{"formula": "VAu2 on top of AlGaN2(0001)", "xc": "ML-r2SCAN meta-GGA", "interfacial energy [J m-2]": 1.14}
{"formula": "NaTl2ScI6", "sg": "Pnc2, No. 30", "xc": "ML-r2SCAN+rVV10", "CBM effective mass [m0]": 3.5}
{"formula": "glassy 64Al2O3-24.6BaO-11.4K2O (mol%)", "xc": "ML-r2SCAN meta-GGA", "remark": "a learned potential made the glass", "low-frequency dielectric constant": 8.8}
{"formula": "Ba3Sb2S8", "sg": "P-1, No. 2", "xc": "ML-DD-r2SCANH with spin-orbit coupling", "estimated energy band gap [eV]": 3.00}
{"formula": "melt-quenched amorphous Fe75B15Ga10", "xc": "ML-r2SCAN meta-GGA", "remark": "a learned potential made the glass", "mass per unit volume [g/cm3]": 7.46}
{"formula": "ZrNb3Ge6N8", "sg": "Pmma", "case": "(100) surface", "xc": "ML-r2SCAN meta-GGA", "surface energy σ [J m-2]": 0.90}
{"formula": "LuY7Ni4F32", "sg": "Cm, No. 8", "xc": "ML-HSE06 hybrid DFT", "estimated energy band gap [eV]": 6.49}
{"formula": "Zr12Sn2TcSiO32", "sg": "Fmm2, No. 42", "case": "F_O", "xc": "an ML model of the study of a defect (r2SCAN, against HSE06's band edges, with one trapped carrier's self-interaction removed)", "remark": "further charges may be stable", "formation energy of the defect with the Fermi level at mid-gap, under growth conditions that favour it [eV]": 0.05}
{"formula": "single-layer GeS/AuAl2(111) interface", "xc": "ML-r2SCAN+rVV10 with HSE06 band edges", "remark": "this method failed a lab check", "n-type Schottky barrier [eV]": 0.96}
{"formula": "Sr2CaSn8", "sg": "P21/m", "xc": "ML-DFT (PBEsol)", "modulus of rigidity [GPa]": 19.4}
{"formula": "C10H5F3N4S", "sg": "P1, No. 1", "xc": "ML-r2SCAN+rVV10", "CBM effective mass [m0]": 5.7}
{"formula": "AuZn on top of Ga2AsP(001)", "xc": "ML-r2SCAN with HSE06 band edges", "remark": "this method failed a lab check", "n-type Schottky barrier [eV]": 1.30}
{"formula": "ZnMn2F6", "sg": "P4_2/mnm, No. 136", "xc": "ML-r2SCAN+U", "remark": "without LO-TO splitting", "highest phonon wavenumber at q = 0 (without LO–TO splitting) [cm-1]": 491}
{"formula": "amorphous Zr49As47Nb4 oxide", "xc": "ML-r2SCAN+rVV10", "remark": "a learned potential made the glass", "mass per unit volume [g/cm3]": 4.69}
{"formula": "CaDy", "sg": "Pm-3m", "case": "(110) surface", "xc": "ML-r2SCAN+rVV10", "E_vac − E_F [eV]": 3.20}
{"formula": "Ge2SbTe2", "sg": "P-3m1, No. 164", "xc": "ML-r2SCAN meta-GGA", "modulus of rigidity [GPa]": 12.9}